Neural-network predictions for possibly hypothetical materials:

formula	space group	system	functional	remark	result
Ag2Pt8Sb	C2/m	-	ML-r2SCAN	-	plasma energy 3.33 eV
K9In5P8	Ccce	-	ML-r2SCAN+rVV10	-	ΔH$_{f}$ -0.53 eV/atom
Hf$_{2}$V$_{6}$Pd$_{7}$Pt	P4/nmm, tetragonal	-	ML-r2SCAN	-	modulus of rigidity (G) 75 GPa
Ag(111) deposited on LiTaO$_{3}$(10$\bar{1}$0)	-	-	ML-r2SCAN+rVV10 with HSE06 band edges	-	E$_{c}$ − E$_{F}$ at the interface 1.52 eV
GaAuIn	Imma, orthorhombic	-	ML-r2SCAN	-	ΔH$_{f}$ -0.15 eV/atom
Zr3Re10N20	Pnnm	Zr and Re on each other's sites, charge: 0	ML-r2SCAN	-	formation energy of a pair of neighbouring anti-site defects 2.72 eV
Ba$_{3}$Mn$_{5}$Bi$_{3}$Br$_{3}$O$_{14}$	P$\bar{1}$, triclinic	-	ML-PBEsol	-	high-frequency dielectric constant 5.86
In$_{3}$SbAsP	P$\bar{1}$, triclinic	-	ML-r2SCAN+rVV10	-	m$_{h}$* 0.41 m0
interface of Hg$_{0.25}$Zn$_{0.25}$Mg$_{0.5}$S with AlP (substrate: GaAs(001))	-	-	ML-HSE06 with spin–orbit coupling	this method failed a lab check	conduction band lineup (second layer measured from the first layer) 0.09 eV
Al–Ge–La–O glass (18 at.% Al, 16.2 at.% Ge, 2.6 at.% La and 63.2 at.% O)	-	-	ML-r2SCAN+rVV10	a learned potential made the glass	energy of formation ΔE$_{f}$ -2.55 eV/atom
Ni$_{2}$Si(100)/Ag$_{2}$BaSnS$_{4}$(001) Schottky contact, fit 2	-	-	ML-r2SCAN+rVV10 with HSE06 band edges	this method failed a lab check	E$_{c}$ − E$_{F}$ at the interface 0.95 eV
Pb$_{3}$ZnO	R$\bar{3}$m, rhombohedral	-	ML-r2SCAN	-	modulus of rigidity (G) 13.8 GPa
CdZnTe$_{2}$(110) covered by TaCr$_{2}$	-	-	ML-r2SCAN with HSE06 band edges	this method failed a lab check	E$_{c}$ − E$_{F}$ at the interface 0.40 eV
B$_{6}$N$_{2}$F$_{4}$	P2$_{1}$/c, monoclinic	(11$\bar{1}$) facet	ML-r2SCAN+rVV10	-	ionization potential (IP) 6.47 eV
In0.5Al0.5P/Al0.0625Ga0.9375As0.9375P0.0625 on Si0.34375Ge0.65625(001)	-	-	ML-HSE06 with spin–orbit coupling	this method failed a lab check	valence band lineup (first layer measured from the second layer) -0.69 eV
Be2Cu4Sb3Te9	P4mm	(103) surface	ML-r2SCAN+rVV10	-	electron work function 4.91 eV